Estimates for ideal, clean interfaces

film of SrZnF4 (001) (I41/a) on BiFeO3 (11-20) (R3c) by estimated r²SCAN+rVV10 => ideal work of separation (W_sep) 0.94 J m⁻²
film of HfW2 (111) (Fd-3m) on W2C (010) (Pbcn) by estimated r²SCAN+rVV10 => ideal work of separation (W_sep) 5.84 J m⁻²
I4/m Ba2CaWO6(110) on Pnma SrHfO3(010) by estimated r²SCAN+rVV10 => ideal work of separation (W_sep) 2.76 J m⁻²
film of TaNi3 (001) (Pmmn) on Mg2V2O7 (010) (P-1) by estimated r²SCAN+rVV10 (remark: this method failed a lab check: work of separation) => ideal work of separation (W_sep) 1.35 J m⁻²
film of TaSi2 (0001) (P6422) on YH2 (111) (Fm-3m) by estimated r²SCAN+rVV10 => ideal work of separation (W_sep) 2.43 J m⁻²
film of BaAg2 (011) (Imma) on CaTi2O4 (021) (Cmcm) by estimated r²SCAN+rVV10 => ideal work of separation (W_sep) 1.78 J m⁻²
film of TiAlN2 (001) (P4/mmm) [rock salt (100)] on Mo2N (001) (I41/amd) by estimated r²SCAN+rVV10 => ideal work of separation (W_sep) 4.7 J m⁻²
film of PtO2 (100) (Pnnm) on CsH (100) (Fm-3m) by estimated r²SCAN+rVV10 => ideal work of separation (W_sep) 1.53 J m⁻²
Fd-3m ZrW2(111) on P-6m2 MoP(0001) by estimated r²SCAN+rVV10 => ideal work of separation (W_sep) 6.58 J m⁻²
I4/mcm Mo2B(211) on P63/mmc CrSb(0001) by estimated r²SCAN+rVV10 => ideal work of separation (W_sep) 3.18 J m⁻²
film of Ta2Ni (110) (I4/mcm) on B (10-11) (R-3m) by estimated r²SCAN+rVV10 (remark: this method failed a lab check: work of separation) => ideal work of separation (W_sep) 6.16 J m⁻²
film of PtSn (10-10) (P63/mmc) on TiNb3O6 (10-11) (R-3) by estimated r²SCAN+rVV10 (remark: this method failed a lab check: work of separation) => ideal work of separation (W_sep) 0.81 J m⁻²
Cc Cu2SiS3(010) on Pnma Ca2Si(011) by estimated r²SCAN+rVV10 => ideal work of separation (W_sep) 1.5 J m⁻²
film of Mo3B2 (110) (P4/mbm) on Ti3InN (100) (Pm-3m) by estimated r²SCAN+rVV10 => ideal work of separation (W_sep) 4.74 J m⁻²
film of Ca (100) (Fm-3m) on CdCN2 (01-12) (R-3m) by estimated r²SCAN+rVV10 (remark: this method failed a lab check: work of separation) => ideal work of separation (W_sep) 1.46 J m⁻²
Os(0001) on LiGaO2(100) (β-NaFeO2 structure) by estimated r²SCAN+rVV10 (remark: this method failed a lab check: a work of adhesion's change between two substrates) => separation work 2.02 J m⁻²
film of Ho (0001) (P63/mmc) on NbBO4 (100) (I41/amd) by estimated r²SCAN+rVV10 (remark: this method failed a lab check: work of separation) => ideal work of separation (W_sep) 3.19 J m⁻²
film of BaAg5 (0001) (P6/mmm) on Ni2In3 (0001) (P-3m1) by estimated r²SCAN+rVV10 => ideal work of separation (W_sep) 1.86 J m⁻²
P63/mmc CuS(0001) on Cmcm Fe3Al2Si4(010) by estimated r²SCAN+rVV10 => ideal work of separation (W_sep) 2.48 J m⁻²
film of Nb3Pt (111) (Pm-3n) on As (0001) (R-3m) by estimated r²SCAN+rVV10 => ideal work of separation (W_sep) 3.25 J m⁻²
film of Ni3C (01-12) (R-3c) on TiTe2 (0001) (P-3m1) by estimated r²SCAN+rVV10 => ideal work of separation (W_sep) 1.77 J m⁻²
CuPd (110)/ZnAl2O4 (001) (spinel type) by estimated r²SCAN+rVV10 (remark: this method failed a lab check: a work of adhesion's change between two substrates) => separation work 1.32 J m⁻²
Rh (111)/NbC (001) (rock salt type) by estimated r²SCAN+rVV10 (remark: this method has passed no lab check, and failed one on pairs that react) => separation work 3.64 J m⁻²
AgMg (110)/ZrSi (111) (FeB type) by estimated r²SCAN+rVV10 (remark: this method has passed no lab check, and failed one on pairs that react) => separation work 2.08 J m⁻²
film of Pd5B2 (100) (C2/c) on Si (110) (Fd-3m) by estimated r²SCAN+rVV10 (remark: this method failed a lab check: work of separation) => ideal work of separation (W_sep) 3.13 J m⁻²
film of SiTe2 (0001) (P-3m1) on GaN (10-10) (P63mc) by estimated r²SCAN+rVV10 (remark: this method failed a lab check: work of separation) => ideal work of separation (W_sep) 0.51 J m⁻²
Ru (0001)/V-terminated V3Si (001) (A15 type) by estimated r²SCAN+rVV10 (remark: this method has passed no lab check, and failed one on pairs that react) => separation work 5.11 J m⁻²
Pm-3m HoHg(100) on P-3m1 Er2O2Se(01-11) by estimated r²SCAN+rVV10 (remark: this method failed a lab check: work of separation) => ideal work of separation (W_sep) 1.98 J m⁻²
film of Ta2Ni (211) (I4/mcm) on Ag2ZnSiS4 (010) (Pc) by estimated r²SCAN+rVV10 (remark: this method failed a lab check: work of separation) => ideal work of separation (W_sep) 2.24 J m⁻²
film of YB2 (11-20) (P6/mmm) on TiAlN2 (110) (P4/mmm) [rock salt (100)] by estimated r²SCAN+rVV10 => ideal work of separation (W_sep) 2.04 J m⁻²
Pm-3m SmRh(111) on P6222 TaGe2(0001) by estimated r²SCAN+rVV10 => ideal work of separation (W_sep) 3.39 J m⁻²
film of NbPd3 (001) (I4/mmm) on SrF2 (110) (Fm-3m) by estimated r²SCAN+rVV10 (remark: this method failed a lab check: work of separation) => ideal work of separation (W_sep) 1.08 J m⁻²